RuSnAu7Sb7F48 in P1, triclinic | ML-r²SCAN+rVV10 | CBM effective mass 8.8 m_e
MoLi4O5 in C2/c, monoclinic | ML-r²SCAN+U | CBM effective mass 3.2 m_e
ordered K0.5Li1.5Si3 in Pnma, orthorhombic | ML-DFT-r2SCAN | CBM effective mass 0.53 m_e
BaCoMnO6 in P1 | ML-r²SCAN+U | CBM effective mass 10.8 m_e
AlBe2P5 in I-4, tetragonal | ML-DFT-r2SCAN | CBM effective mass 0.43 m_e
ErCsP2O7 in P21/c, monoclinic | ML-DFT-r2SCAN | CBM effective mass 0.51 m_e
GaYGd6O12 in Cmc21, orthorhombic | ML-r²SCAN+rVV10 | CBM effective mass 0.60 m_e
Ca3TcO6 in R-3 | ML-DFT-r2SCAN | CBM effective mass 4.1 m_e
BGeO3 in P-31m, trigonal | ML-DFT-r2SCAN | CBM effective mass 0.64 m_e
NdLaNa2Br8 in C2/m, monoclinic | ML-DFT-r2SCAN | CBM effective mass 7.6 m_e
ZrNaCsCl6 in P-31c, trigonal | ML-r²SCAN+rVV10 | CBM effective mass 17.9 m_e
C14H17N3O4 in P-1, triclinic | ML-r²SCAN+rVV10 | CBM effective mass 7.9 m_e
CoAcCaO4 in I4mm, tetragonal | ML-r²SCAN+U | CBM effective mass 0.58 m_e
C3H19NRb2O12P2 in P-1, triclinic | ML-r²SCAN+rVV10 | CBM effective mass 0.68 m_e
ZrBa2O4 in P21/c, monoclinic | ML-r²SCAN+U | CBM effective mass 0.62 m_e
YSrBa3Cl11 in I4/mmm, tetragonal | ML-r²SCAN+rVV10 | CBM effective mass 2.9 m_e